# Learned estimates of DFT results (not first-principles results)

monolayer SnSe2 on 1T-TaSe2
functional: ML-r²SCAN+rVV10 with HSE06 band edges
remark: this method failed a lab check
electron Schottky barrier: 0.2 eV

1L MoSSe (S side down)/Al(100)
functional: ML-r²SCAN+rVV10 with HSE06 band edges
remark: this method failed a lab check
electron Schottky barrier: 0.4 eV

monolayer phosphorene on PdTe2
functional: ML-r²SCAN+rVV10 with HSE06 band edges
remark: this method failed a lab check
electron Schottky barrier: 0.8 eV

1L PtTe₂/Mo(110)
functional: ML-r²SCAN+rVV10 with HSE06 band edges
remark: this method failed a lab check
electron Schottky barrier: 1.0 eV

1L Sb₂Te₃/CoSi₂(110)
functional: ML-r²SCAN+rVV10 with HSE06 band edges
remark: this method failed a lab check
electron Schottky barrier: -0.1 eV

monolayer SnO on graphite
functional: ML-r²SCAN+rVV10 with HSE06 band edges
remark: this method failed a lab check
electron Schottky barrier: 2.4 eV

monolayer phosphorene on TaSe2
functional: ML-r²SCAN+rVV10 with HSE06 band edges
remark: this method failed a lab check
electron Schottky barrier: 1.3 eV

1L WSSe (Se side down)/NiAl(110)
functional: ML-r²SCAN+rVV10 with HSE06 band edges
remark: this method failed a lab check
electron Schottky barrier: 1.1 eV

monolayer PbI2 on Cd(10-10)
functional: ML-r²SCAN+rVV10 with HSE06 band edges
remark: this method failed a lab check
electron Schottky barrier: -0.2 eV

1L arsenene/V(110)
functional: ML-r²SCAN+rVV10 with HSE06 band edges
remark: this method failed a lab check
electron Schottky barrier: 0.9 eV

1L SnSe₂/Ag(111)
functional: ML-r²SCAN+rVV10 with HSE06 band edges
remark: this method failed a lab check
electron Schottky barrier: 0.0 eV

monolayer TiS3 on Os(0001)
functional: ML-r²SCAN+rVV10 with HSE06 band edges
remark: this method failed a lab check
electron Schottky barrier: 0.1 eV

1L PtS₂/Ca₂N
functional: ML-r²SCAN+rVV10 with HSE06 band edges
remark: this method failed a lab check
electron Schottky barrier: 0.9 eV

monolayer SnO on VN(100)
functional: ML-r²SCAN+rVV10 with HSE06 band edges
remark: this method failed a lab check
electron Schottky barrier: 1.4 eV

1L MoSe₂/Pb(111)
functional: ML-r²SCAN+rVV10 with HSE06 band edges
remark: this method failed a lab check
electron Schottky barrier: 0.5 eV

1L SnSe₂/Ag(110)
functional: ML-r²SCAN+rVV10 with HSE06 band edges
remark: this method failed a lab check
electron Schottky barrier: 0.0 eV

1L GaTe/CoSi₂(111)
functional: ML-r²SCAN+rVV10 with HSE06 band edges
remark: this method failed a lab check
electron Schottky barrier: 1.3 eV

1L h-BN/NbC(100)
functional: ML-r²SCAN+rVV10 with HSE06 band edges
remark: this method failed a lab check
electron Schottky barrier: 2.1 eV

1L PbI₂/Cu₃Au(111)
functional: ML-r²SCAN+rVV10 with HSE06 band edges
remark: this method failed a lab check
electron Schottky barrier: 0.0 eV

1L SnO/VS₂
functional: ML-r²SCAN+rVV10 with HSE06 band edges
remark: this method failed a lab check
electron Schottky barrier: 3.0 eV

1L α-In₂Se₃ (tetrahedral In down)/Sc(101̄0)
functional: ML-r²SCAN+rVV10 with HSE06 band edges
remark: this method failed a lab check
electron Schottky barrier: 0.4 eV

1L α-In₂Se₃ (octahedral In down)/NiSi₂(110)
functional: ML-r²SCAN+rVV10 with HSE06 band edges
remark: this method failed a lab check
electron Schottky barrier: -0.4 eV

monolayer SnSe on Nb2CS2
functional: ML-r²SCAN+rVV10 with HSE06 band edges
remark: this method failed a lab check
electron Schottky barrier: 1.6 eV

1L PdSe₂/Ni(111)
functional: ML-r²SCAN+rVV10 with HSE06 band edges
remark: this method failed a lab check
electron Schottky barrier: 1.0 eV